Within ML-r2SCAN, Ce(CO3)2 (Cm) is found to have a bulk modulus of 59 GPa.
ScNiO4 (No. 141) was studied in ML-r2SCAN, where its average linear thermal expansion coefficient at 300 K equals 6 ×10⁻⁶ K⁻¹.
Within ML-HSE06, the PbPd2S4 (001) surface (No. 11) (from the bulk band edges) is found to have a valence band maximum below the vacuum level of 4.9 eV.
Within ML-HSE06, Hf2ZrSiO8 (No. 1) is found to have a static relative permittivity of 18.
Within ML-r2SCAN+rVV10, amorphous Ge8As5S87 (remark: a learned potential made the glass) is found to have an elastic modulus (E) of 11 GPa.
Within ML-r2SCAN, CrGeO3(OH) (Fdd2) is found to have a hole effective mass mh* of 6 m_e.
a-In0.6Si0.24Zn0.16O1.54 was studied in ML-r2SCAN+rVV10 (remark: a learned potential made the glass), where its elastic modulus (E) equals 95 GPa.
Within ML-r2SCAN+rVV10, Si22H20N2O8 (No. 2) is found to have a hole effective mass mh* of 2.3 m_e.
glaserite-type K3LuV2O8 was studied in ML-r2SCAN, where its G equals 29 GPa.
C on As's site in K2LiInAs2 (Cmce) was studied in ML-r2SCAN+rVV10 with HSE06 band edges (remark: further charges may be stable), where its acceptor level (0/1-) above Ev equals 0.7 eV.
Within ML-r2SCAN, YPd2Al (No. 194) is found to have a plasma energy of 5.3 eV.
Within ML-r2SCAN+rVV10, monolayer h-BN on CoSi2(110) is found to have an unrelaxed W_sep of 0.3 J/m2.